Estimates, from a fitted model

ML-estimated bulk modulus [gigapascals]
cubic Al2C2O7 (Fd-3m, #227): 120
orthorhombic Cs2CaO2 (Pbcn, #60): 35
Ca5P3O12.33Cl0.67H0.3: 90
MnFe(SiSe3)2: 39
Cmcm EuGa2Pd: 68
CdI: 20
KAs2Os2: 55
Sc2Ir2O7: 220